ML-r2SCAN with HSE06 band edges gives a LaNi3/Ga2AsP(001) stack (remark: this method failed a lab check) an n-SBH of 0.79 eV.
ML-r2SCAN gives intermetallic Li5CuAl2 [Pbam] a formation enthalpy of -0.08 eV atom⁻¹.
ML-r2SCAN gives Th10Co22SiGe23 [Pm] a formation enthalpy of -0.47 eV atom⁻¹.
ML-r2SCAN gives Y(SeO4)F [C2/m] a modulus of rigidity (G) of 29.4 GPa.
ML-HSE06 + SOC gives GaAs0.5P0.5/Zn0.5Mg0.5S0.5Se0.5 on Si(001) (remark: this method failed a lab check) a ΔEc (second layer relative to the first layer) of -0.08 eV.
ML-r2SCAN gives the (103) face of Zr4Si5Ni2IrPt [I4mm] a vacuum work function of 4.19 eV.
ML-r2SCAN, quasi-harmonic to first order predicts that Ta3AlC [R32] has a direction-averaged linear expansion coefficient αL(300 K) computed with the r2SCAN functional of 5.3 ppm/K.
ML-HSE06 predicts that the (11-2) surface of CaSnRuO5 [C2/c] (from the bulk band edges) has an IP of 6.33 eV.
ML-r2SCAN gives the Ta3Ba/SiO2 interface (remark: a learned potential made the glass) a work per unit area to separate the interface without relaxation of 2.14 J/m2.
ML-r2SCAN gives a-SiO2/(Ca,Dy)Ox/a-HfO2 (Ca:Dy = 75:25 in the interlayer) (remark: a learned potential made the glass; this method failed a lab check; the HfO2 is largely crystalline) a threshold voltage shift of -0.770 V.
ML-r2SCAN+rVV10 gives bilayer GeCr2S4 (remark: this method failed a lab check) a reversible work of separation per unit interface area of 0.366 J/m2.
ML-HSE06 + SOC predicts that the In0.3125Ga0.6875As0.3125Sb0.6875/In0.75Al0.1875Ga0.0625As0.6875Sb0.3125 heterojunction on a (110) In0.9Ga0.1As substrate (remark: this method failed a lab check) has a ΔEv (first layer relative to the second layer) of 0.29 eV.
ML-HSE06 predicts that the (110) face of strontium aluminum americium oxide (SrAlAmO4) [I4mm] (from the bulk band edges) has an IP of 5.50 eV.
ML-r2SCAN+U and HSE06 gives lithium iron fluoride (Li5FeF8) [Cmmm] an optical dielectric constant of 2.09.
ML-r2SCAN+rVV10 gives the (110) face of cesium silver yttrium iodide (Cs2AgYI6) [Fm-3m] an IP of 6.17 eV.
ML-HSE06 predicts that rubidium vanadium sulfide (Rb2VS5) [C2] has an estimated Eg of 2.02 eV.
ML-r2SCAN+rVV10 with HSE06 band edges gives PtSn(10-11) deposited on Al2Ge2O7(100) (remark: this method failed a lab check) an n-SBH of 2.15 eV.
ML-r2SCAN predicts that a dilute Se solute in Pt [Fm-3m] has a solution energy relative to the elemental solute of 1.38 eV.
ML-G0W0 with spin-orbit coupling gives Ba2SbO2SI [P21/m] an estimated Eg of 4.34 eV.
ML-r2SCAN+U predicts that lutetium gallium oxide (Lu3GaO6) [Ia-3] has a formation enthalpy of -3.38 eV atom⁻¹.
ML-r2SCAN predicts that Zr16Ni21Ag3Ge32Rh8 [Cmmm] has a modulus of rigidity (G) of 73 GPa.
ML-r2SCAN+U+rVV10 gives the (100) face of potassium molybdenum oxide (K7Mo3O13) [Cmc21] an IP of 4.94 eV.
ML-r2SCAN+rVV10 with HSE06 band edges gives RuO2(100) deposited on KBr(100) (remark: this method failed a lab check) an n-SBH of 3.10 eV.
ML-r2SCAN+rVV10 gives the (212) face of KNaCa6Te4Se4 [Pmmm] a surface energy of 0.49 J/m2.